Estimated by a model fitted to DFT

MgCu2(110)/HfRu(100) / ML-r2SCAN+rVV10 / work of interfacial separation 3.7 J/m2
Au(111)/c-BN(110) / ML-r2SCAN+rVV10 (remark: this method failed a lab check: work of separation) / work of interfacial separation 0.6 J/m2
NiTe2(0001)/VNi3(101) / ML-r2SCAN+rVV10 / work of interfacial separation 2.8 J/m2
Sb2Te(0001)/RbTbSe2(0001) / ML-r2SCAN+rVV10 (remark: this method failed a lab check: work of separation) / work of interfacial separation 0.3 J/m2
RbHoS2(11-20)/CaO2H2(0001) / ML-r2SCAN+rVV10 / work of interfacial separation 0.5 J/m2
Mo3Si(100)/ScPt(110) / ML-r2SCAN+rVV10 / work of interfacial separation 3.4 J/m2
Zn(0001) on wolframite-type MgWO4(010) / ML-r2SCAN+rVV10 (remark: this method failed a lab check: a work of adhesion's change between two substrates) / work of separation (WoS) 0.4 J/m2
MoN(10-10)/CsPbCl3(100) / ML-r2SCAN+rVV10 (remark: this method failed a lab check: work of separation) / work of interfacial separation 1.1 J/m2
P63/mmc RhTe(10-11) on I41md NbAs(101) / ML-r2SCAN+rVV10 / work of interfacial separation 2.3 J/m2
DyH2(110)/LiZn(111) / ML-r2SCAN+rVV10 / work of interfacial separation 1.2 J/m2
NaScO2(0001)/SiGe(110) / ML-r2SCAN+rVV10 / work of interfacial separation 0.6 J/m2
P41212 MgAs4(100) on F-43m AlP(100) / ML-r2SCAN+rVV10 / work of interfacial separation 1.5 J/m2